ML-hybrid DFT (HSE06) gives Ag₂HgRh₃ (space group P4/nmm) an estimated bandgap of 0.00 eV.
ML-hybrid DFT (HSE06) gives GeSi2Se6 (space group Cmce) an estimated bandgap of 2.33 eV.
ML-HSEsol predicts that AlIn₁₅As₁₆ (space group I4̄3m) has an estimated bandgap of 0.62 eV.
ML-hybrid DFT (HSE06) gives Au₂SnCu₂Mg₂S (space group P2₁) an estimated bandgap of 0.00 eV.
ML-hybrid DFT (HSE06) predicts that Fe₂Ba₃SeO₉ (space group C2/m) has an estimated bandgap of 2.68 eV.
ML-hybrid DFT (HSE06) gives W₃NbCs₂O₁₂ (space group C222₁) an estimated bandgap of 0.09 eV.
ML-G0W0 with spin-orbit coupling predicts that WSeS (space group R3̄) has an estimated bandgap of 1.32 eV.
ML-hybrid DFT (HSE06) gives CaH₂At₂ (space group C2/m) an estimated bandgap of 4.35 eV.